{"compound": "Mg2BrCl3", "space_group": "R-3m", "system": "selenium on the bromine site (Se_Br)", "method": "ML-hybrid DFT (HSE06)", "remark": "further charges may be stable", "(+/0) defect level above the top of the valence band [eV]": 1.4}
{"compound": "PbSb2B4O10", "space_group": "P2_1/c", "system": "missing oxygen atom (v_O)", "method": "ML-r2SCAN with HSE06 band edges", "remark": "further charges may be stable", "(+/0) defect level above the top of the valence band [eV]": 2.4}
{"compound": "Mg2TeSe", "space_group": "Cm", "system": "fluorine on the selenium site (F_Se)", "method": "ML-hybrid DFT (HSE06)", "remark": "further charges may be stable", "(+/0) defect level above the top of the valence band [eV]": 2.3}
{"compound": "Sr3Ga3Bi2AsO12", "space_group": "P-1", "system": "La on Sr's site", "method": "ML-hybrid DFT (HSE06)", "remark": "further charges may be stable", "(+/0) defect level above the top of the valence band [eV]": 3.4}
{"compound": "NaVTeO6", "space_group": "P-31c", "system": "molybdenum on the vanadium site (Mo_V)", "method": "ML-r2SCAN with HSE06 band edges", "remark": "further charges may be stable", "(+/0) defect level above the top of the valence band [eV]": 2.3}
{"compound": "silicon ditelluride (SiTe2)", "space_group": "P2_1/c", "system": "silicon self-interstitial (Si_i)", "method": "ML-r2SCAN+rVV10 with HSE06 band edges", "remark": "further charges may be stable", "(+/0) defect level above the top of the valence band [eV]": 0.6}
{"compound": "BeGeAs2", "space_group": "I-42d", "system": "aluminum on the beryllium site (Al_Be)", "method": "ML-hybrid DFT (HSE06)", "remark": "further charges may be stable", "(+/0) defect level above the top of the valence band [eV]": 1.3}
{"compound": "Cu2HgSnS4", "space_group": "I-42m", "system": "interstitial H", "method": "ML-hybrid DFT (HSE06)", "remark": "further charges may be stable", "(+/0) defect level above the top of the valence band [eV]": 0.7}
{"compound": "bixbyite dysprosium oxide", "system": "iodine on the oxygen site (I_O)", "method": "ML-DD-RSH-CAM", "remark": "further charges may be stable; 4f levels left out", "(+/0) defect level above the top of the valence band [eV]": 5.7}
{"compound": "titanium dioxide (TiO2)", "space_group": "P4_2/mnm", "system": "titanium self-interstitial (Ti_i)", "method": "ML-r2SCAN with HSE06 band edges", "remark": "further charges may be stable", "(+/0) defect level above the top of the valence band [eV]": 3.3}
{"compound": "Cu2CdSnSe2S2", "space_group": "Fmm2", "system": "antimony on the tin site (Sb_Sn)", "method": "ML-r2SCAN with HSE06 band edges", "remark": "further charges may be stable", "(+/0) defect level above the top of the valence band [eV]": 0.7}
{"compound": "Al4Sb3As", "space_group": "P-43m", "system": "silicon on the aluminum site (Si_Al)", "method": "ML-r2SCAN+rVV10 with HSE06 band edges", "remark": "further charges may be stable", "(+/0) defect level above the top of the valence band [eV]": 1.4}
{"compound": "Ba3Al2As4", "space_group": "C2/c", "system": "interstitial Al", "method": "ML-DD-RSH-CAM", "remark": "further charges may be stable", "(+/0) defect level above the top of the valence band [eV]": 1.3}
{"compound": "BeSiAsP", "space_group": "I212121", "system": "C on Si's site", "method": "ML-hybrid DFT (HSE06)", "remark": "further charges may be stable", "(+/0) defect level above the top of the valence band [eV]": 0.0}
{"compound": "zinc metaphosphate (ZnP2O6)", "space_group": "C2/m", "system": "fluorine on the oxygen site (F_O)", "method": "ML-hybrid DFT (HSE06)", "remark": "further charges may be stable", "(+/0) defect level above the top of the valence band [eV]": 5.0}
{"compound": "Cd3TeSeS", "space_group": "P3m1", "system": "tellurium self-interstitial (Te_i)", "method": "ML-r2SCAN+rVV10 with HSE06 band edges", "remark": "further charges may be stable", "(+/0) defect level above the top of the valence band [eV]": 0.2}
{"compound": "LiBePS4", "space_group": "I-4", "system": "sulfur-on-beryllium antisite (S_Be)", "method": "ML-DD-RSH-CAM", "remark": "further charges may be stable", "(+/0) defect level above the top of the valence band [eV]": 1.4}
{"compound": "Ni3InGaO6", "space_group": "R3m", "system": "indium-on-nickel antisite (In_Ni)", "method": "ML-r2SCAN with HSE06 band edges", "remark": "further charges may be stable", "(+/0) defect level above the top of the valence band [eV]": 2.5}
{"compound": "yttrium niobate (YNbO4)", "space_group": "C2/c", "system": "tungsten on the niobium site (W_Nb)", "method": "ML-r2SCAN with HSE06 band edges", "remark": "further charges may be stable", "(+/0) defect level above the top of the valence band [eV]": 4.0}
{"compound": "Sr4LaAsSe4", "space_group": "I4/mmm", "system": "missing lanthanum atom (v_La)", "method": "ML-DD-RSH-CAM", "remark": "further charges may be stable", "(+/0) defect level above the top of the valence band [eV]": 0.5}
{"compound": "NaSr2TcN4", "space_group": "P21/m", "system": "interstitial Tc", "method": "ML-r2SCAN with HSE06 band edges", "remark": "further charges may be stable", "(+/0) defect level above the top of the valence band [eV]": 2.0}
{"compound": "BaLa2HgS5", "space_group": "I4/mcm", "system": "zirconium on the lanthanum site (Zr_La)", "method": "ML-hybrid DFT (HSE06)", "remark": "further charges may be stable", "(+/0) defect level above the top of the valence band [eV]": 1.8}
{"compound": "Hg2CdSe3", "space_group": "Cc", "system": "missing selenium atom (v_Se)", "method": "ML-hybrid DFT (HSE06)", "remark": "further charges may be stable", "(+/0) defect level above the top of the valence band [eV]": 0.4}
{"compound": "MgZnS2", "space_group": "P-4m2", "system": "zinc-on-sulfur antisite (Zn_S)", "method": "ML-hybrid DFT (HSE06)", "remark": "further charges may be stable", "(+/0) defect level above the top of the valence band [eV]": 2.5}